Bi₆SeO₁₂ (R3̄, no. 148) was studied in ML-r2SCAN, where its highest polar longitudinal frequency equals 650 cm-1.
the barium silver zirconium selenide Ba₂Ag₂ZrSe₅ (C2/m, no. 12) was studied in ML-r2SCAN and r2SCAN+rVV10, where its highest polar longitudinal frequency equals 225 cm-1.